Values estimated by a neural network for real and hypothetical materials:

- tetragonal Ag2YSr2 in P4/mbm: ML-r2SCAN volume-normalised absorption cross-section of a small spherical particle in water over 400–700 nm 36.2 μm²/μm³
- orthorhombic PtAg3Ca4 in Pmm2: ML-r2SCAN Fermi-level DOS including spin-orbit effects 0.477 per eV per atom
- tetragonal MoCr2NbRbO12 in P4mm: ML-r2SCAN elastic tensor component C13 15 GPa
- monoclinic La4SiBiSe2 in P2/m: ML-r²SCAN+rVV10 L* 62.3
- rhombohedral ZrBa4Te6 in R-3c: ML-r²SCAN+rVV10 F_vib(1000 K) -553 meV per atom
- hexagonal Sn2ZnCuBa2 in P-6m2: ML-r2SCAN imaginary dielectric function ε2 (interband only) at 1.5 eV 17.5
- orthorhombic CuAcO2 in Immm: ML-r2SCAN ΔE to next CB 1.83 eV
- triclinic CaSiS3 in P1: ML-r²SCAN shifted to the HSE06 gap direct optical absorption onset E_onset at 10 μm⁻¹ 4.46 eV
- triclinic CdMnScBaK2Cl10 in P-1: ML-r²SCAN+rVV10 effective mass of holes in the c direction 8.8 m₀
- Ca15Ni3Ag18Pt2 in Cmmm: ML-r2SCAN wavelength at the reflectance minimum 568 nm
- Ni4CuZn3 in I4/mmm: ML-r2SCAN imaginary dielectric function ε2 (interband only) at 0.5 eV 39.3
- In0.5625Ga0.4375As/In0.1875Al0.8125P0.875Sb0.125 on In0.375Ga0.625As(001): ML-HSE06 + spin-orbit coupling predicted Eg(In0.1875Al0.8125P0.875Sb0.125) 1.54 eV